Formula & Symmetry & System & Method & Surface energy [J/m²] \\
\hline
rhombohedral RuTm6O12 & R-3 & (11-20) face & ML-r2SCAN & 1.28 \\
SbOF3 & Pnma & (010) surface & ML-r2SCAN+rVV10 & 0.21 \\